Surrogate-model predictions

Formula & Theory & Remark & Work of separation W_sep [J/m^2] \\
\hline
P42/mnm MoO2(100) on P3121 BaZnO2(0001) & ML-estimated r2SCAN+rVV10 & this method failed a lab check: work of separation & 1.04 \\